| compound | theory | remark | dens. [g/cc] |
|---|---|---|---|
| a-Ta₀.₆₈Nb₀.₂₄La₀.₀₈Ox | ML-r²SCAN+rVV10 | a learned potential made the glass | 6.63 |
| a-LuTiZrOx (Lu:Ti:Zr = 88:6:6) | ML-r²SCAN+rVV10 | a learned potential made the glass | 8.79 |
| amorphous C65Ag29Cu6 oxide | ML-r²SCAN+rVV10 | a learned potential made the glass | 4.59 |
| a-Al₀.₃₇Si₀.₃₂Hf₀.₂Sc₀.₁₁Ox | ML-r²SCAN+rVV10 | a learned potential made the glass | 4.32 |
| a-Hf₀.₅₈La₀.₃₈Al₀.₀₄Ox | ML-r²SCAN+rVV10 | a learned potential made the glass | 7.90 |
| amorphous Si50Zr50 oxynitride with 26% N | ML-r²SCAN+rVV10 | a learned potential made the glass | 4.10 |
| a-ZnSiOx (Zn:Si = 90:10) | ML-r²SCAN+rVV10 | a learned potential made the glass | 5.13 |
| a-In–As–Sb–Se (18 at.% In, 31 at.% As, 6 at.% Sb and 45 at.% Se) | ML-r²SCAN+rVV10 | a learned potential made the glass | 5.18 |